Within an ML model of a learned potential, amorphous Ga<sub>10</sub>Ge<sub>28</sub>Te<sub>49</sub>S<sub>13</sub> (at.%) is found to have a volumetric mass density of 4.98 g/cm^3.
a-SiO<sub>2</sub>/a-HfO<sub>2</sub> (oxide layer: 50% Ce + 50% Ta) was studied in ML-DFT-r2SCAN (remark: a learned potential made the glass; this method failed a lab check; the HfO2 is largely crystalline), where its shift in threshold voltage equals -0.438 V.
Within ML-r2SCAN+rVV10, double-layer LiAlV<sub>2</sub>S<sub>6</sub> (remark: this method failed a lab check) is found to have a work of separation of 0.348 J/m2.
Within ML-r2SCAN+rVV10, amorphous In<sub>0.63</sub>Sr<sub>0.19</sub>Hf<sub>0.18</sub>O<sub>0.76</sub>N<sub>0.49</sub> (remark: a learned potential made the glass) is found to have a volumetric mass density of 6.85 g/cm^3.